Machine-learning estimates, not calculations

Formula, Theory, Remark, Work of separation [J m-2]
trigonal MgBe2N2(0001)/rhombohedral RbDyO2(0001) interface, ML-predicted r²SCAN+rVV10, -, 0.2
hexagonal Tc(0001)/monoclinic ScNbO4(110) interface, ML-predicted r²SCAN+rVV10, this method failed a lab check: work of separation, 1.54
orthorhombic Cu2SnTe3(121)/tetragonal IrO2(100) interface, ML-predicted r²SCAN+rVV10, -, 1.2
triclinic CaGe2O5(10-1)/tetragonal Sr2ZnN2(001) interface, ML-predicted r²SCAN+rVV10, -, 0.89
cubic LaRu2(110)/cubic GaN(110) interface, ML-predicted r²SCAN+rVV10, this method failed a lab check: work of separation, 2.89
trigonal Ta2C(01-11)/orthorhombic InS(010) interface, ML-predicted r²SCAN+rVV10, this method failed a lab check: work of separation, 2.71
orthorhombic Pd3Te2(110)/orthorhombic ZrTe5(010) interface, ML-predicted r²SCAN+rVV10, -, 0.62
tetragonal CoPt(001)/cubic MgPd(111) interface, ML-predicted r²SCAN+rVV10, -, 3.25